Estimates, from a fitted model

Using CdCu2GeSe3.4S0.6 [I-42m, No. 121]? Its ML-estimated lattice constant c is 10.96 Å.